1. SrRuSn2 (P21/m): ML-r2SCAN meta-GGA unscreened plasma frequency 3.36 eV
2. Ta2Nb3In3PtAu (Cmcm): ML-r2SCAN meta-GGA unscreened plasma frequency 3.15 eV
3. IrCo$_2$O$_6$ (Pnnm): ML-r2SCAN meta-GGA unscreened plasma frequency 1.09 eV
4. AlCr$_3$ (I4/mmm): ML-r2SCAN meta-GGA unscreened plasma frequency 1.74 eV
5. RhTi$_{15}$ (Pm$\bar{3}$m): ML-r2SCAN meta-GGA unscreened plasma frequency 3.31 eV
6. Cu$_2$SiGeIrRhAu$_2$ (R3m): ML-r2SCAN meta-GGA unscreened plasma frequency 5.40 eV
7. Rh7IrAl8 (R3m): ML-r2SCAN meta-GGA unscreened plasma frequency 4.50 eV
8. ScTi$_4$C$_4$ (C2/m): ML-r2SCAN meta-GGA r2SCAN plasma frequency 3.09 eV
9. Zn$_2$FeSi (P6$_3$/mmc): ML-r2SCAN meta-GGA unscreened plasma frequency 3.49 eV
10. Pt$_7$Ir$_2$CoLa$_{14}$ (Cm): ML-r2SCAN meta-GGA unscreened plasma frequency 2.18 eV
11. Ga$_5$MnSc$_3$ (Amm2): ML-r2SCAN meta-GGA unscreened plasma frequency 2.29 eV
12. CuSc7 (Fm-3m): ML-r2SCAN meta-GGA unscreened plasma frequency 2.19 eV
13. Zn$_5$Ag$_7$Ba (Imm2): ML-r2SCAN meta-GGA unscreened plasma frequency 5.05 eV
14. IrIn$_3$Nb$_4$ (Pmmm): ML-r2SCAN meta-GGA unscreened plasma frequency 4.31 eV
15. NdP5 (P21/m): ML-r2SCAN meta-GGA unscreened plasma frequency 0.77 eV
16. Sc6Ga5Cu10Sb5 (Pmn21): ML-r2SCAN meta-GGA unscreened plasma frequency 1.98 eV
17. RhY$_3$Ge$_3$ (R$\bar{3}$m): ML-r2SCAN meta-GGA unscreened plasma frequency 2.49 eV
18. Mg6Ni5 (I-4m2): ML-r2SCAN meta-GGA unscreened plasma frequency 3.75 eV
19. Au$_3$CuPd$_2$ (Cmmm): ML-r2SCAN meta-GGA unscreened plasma frequency 6.22 eV
20. Ga$_{16}$In$_4$Ti$_5$Sc$_{15}$ (P2$_1$/m): ML-r2SCAN meta-GGA unscreened plasma frequency 1.51 eV
21. Al$_6$MnTmSm (P4/mmm): ML-r2SCAN meta-GGA unscreened plasma frequency 3.40 eV
22. Co$_2$In$_6$Zr$_2$Hf (I$\bar{4}$m2): ML-r2SCAN meta-GGA unscreened plasma frequency 2.46 eV
23. AgBa$_4$ (I4/m): ML-r2SCAN meta-GGA unscreened plasma frequency 1.97 eV
24. AlNiYN (P4/nmm): ML-r2SCAN meta-GGA unscreened plasma frequency 4.08 eV
25. Sn$_3$Zn$_2$Mg$_2$Sr$_2$Ge (P$\bar{4}$m2): ML-r2SCAN meta-GGA unscreened plasma frequency 4.39 eV
26. Co$_2$PrLaSiC (Immm): ML-r2SCAN meta-GGA unscreened plasma frequency 2.15 eV
27. Ca2Ti3AsSe2O7 (Amm2): ML-r2SCAN+rVV10, from the Fermi surface mean intraband plasma frequency 2.98 eV
28. LiHoGe (P-62m): ML-r2SCAN meta-GGA unscreened plasma frequency 0.76 eV
29. Al$_2$GaY$_3$ (P4/mmm): ML-r2SCAN meta-GGA unscreened plasma frequency 3.48 eV
30. Ba$_5$Ge$_2$In (I4/mcm): ML-r2SCAN meta-GGA unscreened plasma frequency 1.06 eV
31. Pt2Sn3 (P63/mmc): ML-r2SCAN meta-GGA unscreened plasma frequency 5.55 eV
32. Zn$_2$IrSr$_3$ (Pnma): ML-r2SCAN meta-GGA unscreened plasma frequency 2.06 eV